At the ML-r2SCAN meta-GGA level, the CaAu5In2(010) surface [No. 71] shows a work function of 4.18 eV.
At the ML-r2SCAN meta-GGA level, the Co4IrPd4(112) surface [No. 139] shows a work function of 4.65 eV.
According to ML-DFT (PBEsol), the Hf3Sc2Ge3(10-10) surface [No. 193] has a work function of 4.41 eV.
At the ML-r2SCAN meta-GGA level, the Ru2AgGe(001) surface [No. 38] shows a work function of 4.18 eV.
At the ML-r2SCAN meta-GGA level, the Hf4CuGe(101) surface [No. 97] shows a work function of 3.70 eV.
At the ML-r2SCAN meta-GGA level, the Ba2Ag5Bi3(210) surface [No. 12] shows a work function of 3.65 eV.
According to ML-r2SCAN meta-GGA, the URuIr2(112) surface [No. 123] has a work function of 3.97 eV.
According to ML-r2SCAN meta-GGA, the (331) surface of Ta2GaFe [Fm-3m] has a work function of 4.39 eV.
At the ML-r2SCAN meta-GGA level, the (100) surface of Rh5Fe [C2/m] shows a work function of 4.66 eV.
According to ML-r2SCAN meta-GGA, the SrCr2Ir2(103) surface [No. 70] has a work function of 3.51 eV.
At the ML-r2SCAN meta-GGA level, the Y2CN(221) surface [No. 123] shows a work function of 2.55 eV.
According to ML-r2SCAN meta-GGA, the Hf4AuZnN2(11-23) surface [No. 187] has a work function of 3.76 eV.
According to ML-r2SCAN meta-GGA, the ZrTi2N3(100) surface [No. 65] has a work function of 2.44 eV.
At the ML-r2SCAN meta-GGA level, the V2PdPt(105) surface [No. 123] shows a work function of 4.52 eV.
According to ML-r2SCAN meta-GGA, the CaHf2CuTe6(112) surface [No. 123] has a work function of 4.97 eV.
According to ML-RPBE, the (041) surface of NiPd [Cmcm] has a work function of 4.56 eV.